Machine-learning estimates for materials that may not exist (not simulated directly).

Calculations on the In$_{0.6875}$Ga$_{0.3125}$As$_{0.625}$Sb$_{0.375}$–In$_{0.875}$Al$_{0.125}$As heterointerface on GaAs(001) with ML-HSE06 with spin–orbit coupling (remark: this method failed a lab check) yield a valence-band offset (In$_{0.6875}$Ga$_{0.3125}$As$_{0.625}$Sb$_{0.375}$ minus In$_{0.875}$Al$_{0.125}$As) of 0.55 eV. With ML-HSE06 with spin–orbit coupling, we obtain for the Si$_{0.0625}$Ge$_{0.9375}$–Ge$_{0.9375}$Sn$_{0.0625}$ heterointerface on Si$_{0.6875}$Ge$_{0.3125}$(001) (remark: this method failed a lab check) a valence-band offset (Si$_{0.0625}$Ge$_{0.9375}$ minus Ge$_{0.9375}$Sn$_{0.0625}$) of -0.21 eV. Calculations on the In$_{0.4375}$Ga$_{0.5625}$As–Hg$_{0.125}$Zn$_{0.1875}$Mg$_{0.6875}$Se heterointerface on GaAs(001) with ML-HSE06 with spin–orbit coupling (remark: this method failed a lab check) yield a valence-band offset (In$_{0.4375}$Ga$_{0.5625}$As minus Hg$_{0.125}$Zn$_{0.1875}$Mg$_{0.6875}$Se) of 1.34 eV. With ML-HSE06 with spin–orbit coupling, we obtain for the In$_{0.25}$Ga$_{0.75}$As$_{0.5625}$Sb$_{0.4375}$–GaAs heterointerface on In$_{0.5}$Al$_{0.5}$As(001) (remark: this method failed a lab check) a valence-band offset (In$_{0.25}$Ga$_{0.75}$As$_{0.5625}$Sb$_{0.4375}$ minus GaAs) of 0.28 eV.